Machine-learning estimates for real and hypothetical materials (not first-principles results):

HgP2 (No. 164); ML-r2SCAN+rVV10 (remark: without LO-TO splitting); top zone-centre optical mode 523 1/cm